Machine-learning estimates for materials that may not exist

Crystal & Space group & Method & Result \\
\hline
BeZnTe₂ & P4̄m2, tetragonal & ML-r2SCAN+rVV10 and r2SCAN & largest clamped film e31f 0.124 C/m² \\
Y₃Sc₃SiPdAu₈ & I4mm, tetragonal & ML-DFT (r2SCAN) & interband ε2 (1 eV) 33.1 \\